Output of a DFT surrogate

When Cmce P(010) on C2/c BiVO4(010) is calculated with ML-r²SCAN+rVV10 with HSE06 band edges, the conduction band offset ΔEc (positive if lower in the substrate) is 0.05 eV. We ran ML-r²SCAN+rVV10 on CdTe(110) (F-43m) with a Cu3NbSe4(100) (P-43m) overlayer and found that its shortest distance across the interface is 2.54 Å. We ran ML-r2SCAN meta-GGA on Zn4Ga2O (#167) and found that its average sound velocity is 2.46 km s⁻¹. When Y2NaRhO (#123) is calculated with ML-r2SCAN meta-GGA, the ε2 at 5 eV excluding the intraband (Drude) term is 4.19. We ran ML-r2SCAN meta-GGA on Cu2CaCo4Sn3 (#115) and found that its ε2 at 2 eV excluding the intraband (Drude) term is 17.0. When CdIn5O8 (#100) is calculated with ML-r2SCAN meta-GGA, the Debye temperature is 341 K. We ran ML-r2SCAN meta-GGA on Hf4MgZnGa2 (#166) and found that its hyperbolic spectral bandwidth Δ(ħω) is 0.000 eV. When RaTiTeO6 (#188) is calculated with ML-r2SCAN meta-GGA, the in-plane (ab) hole effective mass is 3.12 m_e. When Tm2Ni3PtIn4 (#115) is calculated with ML-r2SCAN meta-GGA, the Fermi-level density of states is 0.588 per eV per atom. When HfVRh4Zn2 (#123) is calculated with ML-r2SCAN meta-GGA, the root-mean-square Fermi velocity is 2.76 ×10⁵ m/s. We ran ML-r2SCAN meta-GGA on TaNb14Sn3Ir (#138) and found that its maximum plasma energy ħω_p is 2.95 eV. When PO2Cl (#8) is calculated with ML-r²SCAN+rVV10, the predicted smallest direct gap is 5.87 eV. We ran ML-r2SCAN meta-GGA on Sc3CuAl3 (Imm2) and found that its maximum plasma energy ħω_p is 4.87 eV. When a nitrogen-for-phosphorus substitution (N_P) in Ba3Sn2P4 (#14) (in the growth regime where the defect forms most readily) is calculated with ML-r²SCAN+rVV10 with HSE06 band edges (remark: further charges may be stable), the E_form at the VBM (q = -1) is 3.26 eV. When TiCr2Ga2 (#127) is calculated with ML-r2SCAN meta-GGA, the ε2 at 5 eV excluding the intraband (Drude) term is 9.5. When Mn4AsP (#124) is calculated with ML-r2SCAN meta-GGA, the ε2 at 3 eV excluding the intraband (Drude) term is 12.5. When La(SeO4)F(10-1) (#15) is calculated with ML-r²SCAN+U, the ESS − EV (filled surface states) is 0.370 eV. When C2H8CaN8O6 (C2/c) is calculated with ML-r²SCAN+rVV10 shifted to the HSE06 gap, the ideal solar cell efficiency η (thickness L = 0.5 μm, direct absorption) is 0.0 %. When La12Ru6In (Im-3) is calculated with ML-r2SCAN meta-GGA, the ε2 at 1 eV excluding the intraband (Drude) term is 44.1. When Sc4SnS2 (Cmcm) is calculated with ML-r2SCAN meta-GGA, the daylight transmittance of a 10 nm film is 35.3 %. When PrCd(110) (Pm-3m) on top of AlInN2(010) (Pmc2_1) [wurtzite (10-10)] is calculated with ML-r²SCAN+rVV10 with HSE06 band edges (remark: this method failed a lab check; 4f levels left out), the hole barrier height is 1.82 eV. When YMg8Zn4 (#187) is calculated with ML-r2SCAN meta-GGA, the reflectance at 633 nm is 73.7 %. When SrCo4O5 (#2) is calculated with ML-r²SCAN+U+rVV10, the D_calc is 5.85 g cm⁻³. We ran ML-r2SCAN meta-GGA on TiMn3Al2C2 (P3m1) and found that its logarithmic derivative of the magnetic moment with respect to volume is 1.30.